# Surrogate-model predictions (not first-principles results)

[ML-r2SCAN] Al2TeO6 [P-31m]: mh = 2.0 m_e
[ML-HSE06 + spin-orbit coupling] Ga₀.₃₇₅In₀.₆₂₅P/Ga₀.₄₃₇₅In₀.₅₆₂₅P heterostructure on GaAs(110) (remark: this method failed a lab check): electron barrier from the first layer into the second layer = 0.1 eV
[ML-r2SCAN with HSE06 band edges] interface between NbPd₃ and GaN (0001) (remark: this method failed a lab check): ΦBn = 1.0 eV
[ML-r2SCAN+rVV10] non-crystalline AsSbSe (atomic ratio As:Sb:Se = 50:13:37) (remark: a learned potential made the glass): E_form = 0.0 eV/atom
[ML-r2SCAN] monoclinic LiZnSb [P2₁/c, monoclinic]: electronic part of the relative permittivity at the r²SCAN level = 14
[ML-r2SCANh] PdTi5Zr12O36 [Cm]: predicted band gap = 3.1 eV
[ML-RPBE] trigonal Ru₃Al₂Ge [P-3m1, trigonal], (11-21) face: RPBE-calculated adsorption energy E_ads for OH = -0.3 eV
[ML-HSE06] non-crystalline GeTe (atomic ratio Ge:Te = 18:82) (remark: a learned potential made the glass): predicted Eg excluding tail states = 1.2 eV
[ML-r2SCAN with HSE06 band edges] Ba2Sn [Pnma], K on Ba's site, in the growth that favours it most (remark: further charges may be stable): formation energy with the Fermi level at midgap = 0.2 eV
[ML-r2SCAN+rVV10] Cmcm YGe₃ (010)/Fm-3m MgSe (100) junction (remark: this method failed a lab check): work per unit area to separate the interface into two free surfaces = 1.0 J m⁻²
[ML-GW (G0W0 from r2SCAN)] Al2AsP [I-42d]: predicted band gap = 2.5 eV
[ML-r2SCAN+rVV10] non-crystalline Si–Sr–Ca–O (23.1 at.% Si, 12.3 at.% Sr, 3.1 at.% Ca and 61.5 at.% O) (remark: a learned potential made the glass): E_form = -3.2 eV/atom
[ML-r2SCAN with HSE06 band edges] Ca2SnGeP4 [I-4], Pr on Ca's site (remark: further charges may be stable; 4f levels left out): (+/0) CTL above the VBM = 1.8 eV
[ML-r2SCAN+rVV10 with HSE06 band edges] orthorhombic Al₄InGaSb₆ [Amm2, orthorhombic], Sbᵢ, at the allowed chemical potentials that minimize its formation energy (remark: further charges may be stable): formation energy with the Fermi level at midgap = 2.8 eV
[ML-r2SCAN+rVV10] MgTiO₃ (0001) (ilmenite structure) covered by Ni (111) (remark: this method failed a lab check): reversible work per unit area to separate the interface into two free surfaces = 0.9 J m⁻²
[an ML model of a dielectric-dependent hybrid + spin-orbit coupling] Ba₀.₅Sr₀.₅Sn₀.₂₅Ti₀.₇₅O₃/Pb₀.₅Ca₀.₅SnO₃ heterostructure on CaZrO₃(001) (remark: this method failed a lab check): hole barrier from the first layer into the second layer = -0.7 eV
[an ML model of the study of adsorption in HSE06+D4 (starting from r2SCAN+rVV10's structures)] cubic LaAu₆Pt [Fm-3m, cubic], (110) face: sulfur adsorption energy E_ads at the HSE06-D4 level = -1.4 eV
[ML-r2SCAN+rVV10] Bi₂Te₃ homobilayer (remark: this method failed a lab check): energy per unit area required to separate the layers = 0.30 J m⁻²
[ML-r2SCAN] Mo3N2 [C2/m], (111) surface: WF = 4.2 eV
[ML-r2SCAN] interface between La and GaAs (110): interfacial energy per unit area (γ_int) = -3.6 J m⁻²
[ML-r2SCAN] orthorhombic Ge₃PN [Cmcm, orthorhombic]: heat of formation = 0.1 eV/atom
[ML-r2SCAN] tetragonal CrPd₁₄Au [P4/mmm, tetragonal], (111) face: energy of hydrogen adsorption with the regularized-restored SCAN (r²SCAN) functional = -0.7 eV
[ML-r2SCAN+rVV10 with HSE06 band edges] monolayer ZrSe₂ on a ZrSiTe electrode (remark: this method failed a lab check): ΦBn = 0.3 eV
[ML-vdW-DF-cx] rhombohedral Bi₃Te₄ [R3m, rhombohedral]: heat of formation = -0.2 eV/atom
[ML-r2SCAN+rVV10] I4/mmm In (101)/Fm-3m SrF₂ (111) junction (remark: this method failed a lab check): work per unit area to separate the interface into two free surfaces = 0.3 J m⁻²
[ML-r2SCAN+rVV10] Fe [P63/mmc], dilute Ir solute: ΔH_sol (elemental solute reference) = -0.3 eV
[ML-r2SCAN+rVV10 with HSE06 band edges] I4/mcm Pt₃Ge (101) on top of R3m InGaZnO₄ (11-20) (remark: this method failed a lab check): ΦBn = 0.6 eV
[ML-r2SCAN+rVV10 with HSE06 band edges] Fm-3m NdSe(100) on F-43m AlSb(100) (remark: this method failed a lab check; 4f levels left out): ΦBn = 0.9 eV
[ML-r2SCAN] orthorhombic Pd₈ZnSb₂ [Immm, orthorhombic], (123) face: energy of chlorine adsorption with the regularized-restored SCAN (r²SCAN) functional = -1.0 eV
[ML-r2SCAN] LaYPd2Sb2 [P-3m1], (10-10) surface: surface energy per unit area = 1.2 J m⁻²
[ML-r2SCAN+rVV10] Sr2HgSe3 [Cc]: bulk modulus K = 39 GPa
[ML-HSE06 + spin-orbit coupling] Cd₀.₂₅Zn₀.₇₅Te/In₀.₄₃₇₅Al₀.₅₆₂₅As₀.₈₇₅Sb₀.₁₂₅ heterostructure on InP(001) (remark: this method failed a lab check): electron barrier from the first layer into the second layer = -0.6 eV